A machine-learned model estimated all of the following values to approximate the stated functional; they are not calculations or measurements. Some random noise has been added.

Turning to a defect pair in BAs (F-43m) with an extra Ag atom between lattice sites next to a single Sb atom replacing As, the surrogate HSE06 neutral-pair binding energy (positive when the pair is more stable than its separate neutral parts) amounts to 0.4 eV.
[surrogate HSE06] The neutral-pair binding energy (positive when the pair is more stable than its separate neutral parts) for a pair of adjacent defects in rutile GeO2 comprising the Cd_Ge substitutional defect and a vacant Ge site is 0.3 eV.
At the surrogate HSE06 level, the binding energy (neutral pair relative to its separate neutral parts, positive if bound) for substitutional Be on the W site next to an added Sc atom on top of the layer in monolayer WSe2 is 4.5 eV.
Surrogate HSE06 predicts the pairing energy (isolated neutral defects minus neutral pair, positive if bound) for an interstitial N atom and interstitial Co in adjacent positions in the rutile GeO2 lattice to be 4.1 eV.
